Values estimated by a neural network for materials that may not exist (not calculations):

[ML-r2SCAN+rVV10] monoclinic Se22H13F (P21, no. 4): hole effective mass mh* = 3.9 m₀
[ML-r2SCAN] orthorhombic RaNb2O6 (Pbam, no. 55): static k value = 69
[ML-r2SCAN+rVV10] amorphous Bi61Fe18Ta11Nb10 oxide (remark: a learned potential made the glass): mass density = 7.77 g/cm3
[an ML model of the study of adsorption in HSE06 (starting from r2SCAN+rVV10's structures)] monoclinic W2Pd5Pt5(311) surface (C2/m, no. 12): ΔE_ads(CO) at the HSE06 level = -1.88 eV
[ML-r2SCAN] CoGaZn (Cmcm): estimated E_gap = 0.00 eV
[ML-r2SCAN+rVV10] rhombohedral NaZn4As3 (R-3m, no. 166), Na and As on each other's sites, charge: 0: energy cost of swapping two nearby atoms = 2.69 eV
[ML-r2SCAN+rVV10] amorphous P73Al21Si6 oxide (remark: a learned potential made the glass): elastic modulus (E) = 57 GPa
[ML-r2SCAN+rVV10 with HSE06 band edges] Rh(111) on Li2O(111) (antifluorite structure): Ec − EF at the interface = 5.14 eV
[ML-r2SCAN+U+rVV10] InCrBr6 (C2): electron effective mass m* = 5.6 m₀
[ML-r2SCAN+rVV10] tetragonal Sn(100) grown on rhombohedral Sb(0001) (remark: this method failed a lab check): work of separation (WoS) = 0.54 J/m^2
[ML-r2SCAN] tetragonal Ag2CdGeTe4(110) surface (I-42m, no. 121): ionization energy = 5.36 eV
[ML-r2SCAN+rVV10] monoclinic Na2Hg3S4(100) surface (C2/c, no. 15), from the bulk band edges: ionization energy = 5.42 eV
[an ML model of the study of adsorption in HSE06 (starting from r2SCAN's structures)] monoclinic ScHf3Ga4(012) surface (Pm, no. 6): fluorine adsorption energy calculated with the HSE06 hybrid functional = -2.34 eV
[ML-r2SCAN+rVV10] hexagonal Ba4Ta2O9(0001) grown on orthorhombic BaZnF4(110) (remark: this method failed a lab check): work of separation (WoS) = 1.13 J/m^2
[ML-r2SCAN] RhGa/AlP(110): areal energy density of the interface = 0.93 J/m^2
[ML-r2SCAN+rVV10] tetragonal MnReO5(102) surface (P-4m2, no. 115): ionization energy = 7.04 eV